| crystal | symmetry | theory | cohesive energy with SOC [eV atom⁻¹] |
|---|---|---|---|
| orthorhombic Pt<sub>3</sub>Pb<sub>2</sub> | No. 62 | ML-DFT-r2SCAN | 3.96 |
| Ba2IrThAg | C2 | ML-r²SCAN+rVV10 | 4.28 |
| tetragonal Ag<sub>2</sub>SnY<sub>4</sub> | No. 121 | ML-r²SCAN+rVV10 | 4.24 |
| orthorhombic TiTaHfN | No. 71 | ML-DFT-r2SCAN | 6.73 |
| cubic InGa<sub>7</sub>Ir<sub>2</sub>Au | No. 227 | ML-DFT-r2SCAN | 3.72 |
| orthorhombic Sc<sub>4</sub>Mn<sub>3</sub>Cu | No. 47 | ML-DFT-r2SCAN | 3.81 |
| BiAu5As | P4/mmm | ML-DFT-r2SCAN | 3.06 |
| Ti3GaPt2Rh2 | P4/mmm | ML-DFT-r2SCAN | 5.50 |
| CsCl-type YbRu | - | ML-DFT-r2SCAN | 4.27 |
| hexagonal LaZn<sub>2</sub>Ga | No. 194 | ML-DFT-r2SCAN | 2.92 |
| orthorhombic Ir<sub>2</sub>PtZn<sub>8</sub> | No. 71 | ML-DFT-r2SCAN | 2.95 |
| Ba2Au4GeBi3 | P-4m2 | ML-r²SCAN+rVV10 | 3.57 |
| orthorhombic LaCuSnSeTe<sub>2</sub> | No. 63 | ML-DFT-r2SCAN | 3.81 |
| monoclinic BiPdTe | No. 14 | ML-DFT-r2SCAN | 2.99 |
| hexagonal Sc<sub>3</sub>Zr<sub>3</sub>RuSb<sub>2</sub> | No. 189 | ML-DFT-r2SCAN | 5.12 |
| orthorhombic V<sub>4</sub>IrGa | No. 36 | ML-DFT-r2SCAN | 5.01 |
| monoclinic Ti<sub>3</sub>Mo<sub>2</sub>Au | No. 12 | ML-DFT-r2SCAN | 5.02 |
| monoclinic Ba<sub>4</sub>PoSeS<sub>2</sub> | No. 5 | ML-r²SCAN+rVV10 | 4.63 |
| La2CoZn3Sn4 | P-4m2 | ML-DFT-r2SCAN | 3.27 |
| orthorhombic HfZr<sub>5</sub>In<sub>6</sub> | No. 71 | ML-DFT-r2SCAN | 4.39 |
| tetragonal Ti<sub>2</sub>Ni<sub>4</sub>P<sub>3</sub> | No. 132 | ML-r²SCAN+rVV10 | 5.29 |
| tetragonal Ta<sub>2</sub>MnRu<sub>5</sub>B<sub>2</sub> | No. 127 | ML-DFT-r2SCAN | 6.65 |
| triclinic C<sub>8</sub>H<sub>7</sub>BF<sub>4</sub>O<sub>2</sub>Si | No. 2 | ML-DFT-r2SCAN | 5.12 |
| rhombohedral CaAg<sub>4</sub>As<sub>2</sub> | No. 166 | ML-DFT-r2SCAN | 3.12 |
| Mg2Co6W | P-62m | ML-DFT-r2SCAN | 4.16 |
| tetragonal ScCoGa<sub>5</sub> | No. 123 | ML-DFT-r2SCAN | 3.63 |
| tetragonal Ca<sub>4</sub>CdNi<sub>4</sub>Pd<sub>3</sub> | No. 129 | ML-DFT-r2SCAN | 3.64 |
| MgPtBi | C2/m | ML-r²SCAN+rVV10 | 3.52 |
| hexagonal Sc<sub>3</sub>PdAuIn<sub>3</sub> | No. 174 | ML-DFT-r2SCAN | 4.04 |
| Zn2IF3 | Pmm2 | ML-r²SCAN+rVV10 | 3.21 |
| tetragonal YRaSn<sub>2</sub> | No. 123 | ML-DFT-r2SCAN | 3.58 |
| orthorhombic Y<sub>6</sub>Pt<sub>2</sub>Ge | No. 44 | ML-DFT-r2SCAN | 5.15 |